Output of a DFT surrogate for known or invented materials:

glassy Si0.77Y0.23O1.72N0.11
functional: ML-r2SCAN meta-GGA
remark: a learned potential made the glass
per-atom formation energy: -3.0 eV per atom

CaPdP2O7 (Imma), Pd vacancy, in the growth that favours it most
functional: ML-r2SCAN with HSE06 band edges
remark: further charges may be stable
defect formation energy at mid-gap: 0.9 eV